Surrogate-model predictions for known or invented materials:

Zn2GaPN4 (No. 82) by ML-HSE06 with spin-orbit coupling where it matters, over all directions -> electron band mass 0.3 mₑ
Cs5Ge2TeSi6 (No. 12) by ML-r²SCAN -> r2SCAN electronic dielectric constant 6.2